Machine-learning estimates, not calculations

We ran estimated HSE on molybdenum hopping between interstitial positions in zircon-type HfO4Si in I4_1/amd (neutral) and found that its migration barrier is 0.93 eV. When interstitial chromium next to interstitial hydrogen in HfO2 in Pca2_1 is calculated with estimated HSE (remark: shallow levels aren't counted), the E(0/+) - E_VBM is 3.81 eV. When a beryllium dopant on an indium site next to interstitial carbon in InP is calculated with estimated HSE (remark: shallow levels aren't counted), the E(0/+) - E_VBM is 0.98 eV. We ran estimated HSE on a silver dopant on a zirconium site next to a carbon dopant on an oxygen site in m-O2Zr (remark: shallow levels aren't counted) and found that its E(5-/3-) - E_VBM is 3.95 eV. When a nitrogen vacancy next to interstitial copper in zinc-blende BN is calculated with surrogate HSE, the binding energy (> 0 is attractive) for V_N^+ + Cu_i^+ → (V_N–Cu_i)^2+ is 1.43 eV. We ran estimated HSE on Sn on Ge's site next to interstitial Be in α-quartz GeO2 in P3121 (remark: shallow levels aren't counted) and found that its E(0/2+) - E_VBM is 4.01 eV. We ran ML-r²SCAN on silicon hopping between interstitial positions in ordered zinc-blende In0.5Ga0.5As in P-4m2 (+4 charge state) and found that its migration barrier is 1.44 eV. We ran ML-estimated HSE on S on N's site next to a vacancy of N in wurtzite GaN in P63mc and found that its binding energy (> 0 is attractive) for neutral defects is 1.04 eV. We ran ML-predicted HSE on Ca on Y's site next to Zn on Y's site in cubic Y2O3 in Ia-3 and found that its binding energy (> 0 is attractive) for Ca_Y^- + Zn_Y^3- → (Ca_Y–Zn_Y)^4- is -0.62 eV. We ran estimated HSE on an iron dopant on a zinc site next to a tellurium dopant on an oxygen site in OZn (remark: shallow levels aren't counted) and found that its E(+/2+) - E_VBM is 0.38 eV. When a silicon dopant on a beryllium site next to interstitial chromium in bromellite (BeO) is calculated with ML-predicted HSE, the binding energy (> 0 is attractive) for Si_Be^2+ + Cr_i^2+ → (Si_Be–Cr_i)^4+ is -2.54 eV. When interstitial fluorine next to interstitial nitrogen in bixbyite In2O3 in Ia-3 is calculated with ML-HSE (remark: shallow levels aren't counted), the E_CBM - E(-/0) is 0.1 eV. When a zirconium dopant on a lanthanum site next to interstitial chromium in hexagonal La2O3 is calculated with ML-estimated HSE (remark: shallow levels aren't counted), the E(+/2+) - E_VBM is 3.53 eV. When a germanium dopant on a zirconium site next to a scandium dopant on a hafnium site in ordered Hf0.5Zr0.5O2 in Pc (chemically ordered alloy) is calculated with ML-HSE, the binding energy (> 0 is attractive) for Ge_Zr^+ + Sc_Hf^0 → (Ge_Zr–Sc_Hf)^+ is 0.29 eV. We ran ML-predicted HSE on an iron dopant on an indium site next to a silicon dopant on a gallium site in GaInO4Zn in P2/m (chemically ordered alloy) and found that its binding energy (> 0 is attractive) for Fe_In^0 + Si_Ga^+ → (Fe_In–Si_Ga)^+ is 0.01 eV. We ran ML-predicted HSE on F on O's site next to Sn on La's site in rhombohedral LaAlO3 in R-3c (remark: shallow levels aren't counted) and found that its E(0/2+) - E_VBM is 3.69 eV. When a tellurium dopant on an oxygen site next to an yttrium dopant on an aluminum site in sapphire (Al2O3) is calculated with ML-estimated HSE, the binding energy (> 0 is attractive) for Te_O^2+ + Y_Al^0 → (Te_O–Y_Al)^2+ is 0.89 eV. When a chlorine dopant on a carbon site next to interstitial fluorine in 3C-CSi is calculated with surrogate HSE (remark: shallow levels aren't counted), the E(0/+) - E_VBM is 2.08 eV. We ran surrogate HSE on B on Ge's site next to Ca on Ge's site in zinc-blende SiGe in F-43m (an ordered alloy) and found that its binding energy (> 0 is attractive) for B_Ge^- + Ca_Ge^+ → (B_Ge–Ca_Ge)^0 is 0.67 eV. When a niobium dopant on a gallium site next to interstitial nitrogen in GaP is calculated with estimated HSE (remark: shallow levels aren't counted), the E(0/+) - E_VBM is 1.12 eV. We ran ML-estimated HSE on a lithium dopant on a titanium site next to a tin dopant on a strontium site in tetragonal O3SrTi in I4/mcm and found that its binding energy (> 0 is attractive) for neutral defects is 4.06 eV. We ran ML-HSE on a tin dopant on a silicon site next to interstitial vanadium in beta-N4Si3 (remark: shallow levels aren't counted) and found that its E(+/2+) - E_VBM is 2.1 eV. We ran ML-estimated HSE on a beryllium dopant on a calcium site next to a titanium dopant on a calcium site in cubic CaF2 (remark: shallow levels aren't counted) and found that its E(+/2+) - E_VBM is 4.38 eV. When hydrogen hopping between interstitial positions in rhombohedral LiO3Ta in R3c (-1 charge state) is calculated with estimated r²SCAN, the migration barrier is 0.72 eV.